Formula  Symmetry  System  Functional  Remark  Result
Na4WO5 (sodium tungsten oxide)  No. 5  oxygen vacancy defect  ML-DD-RSH-CAM  further charges may be stable  charge-state transition level (1+/0) referenced to the VBM 5.49 eV
Ag2SnSe3 (silver tin selenide)  No. 14  silver vacancy defect  ML-r²SCAN with HSE06 band edges  further charges may be stable  charge-state transition level (0/1-) referenced to the VBM 0.06 eV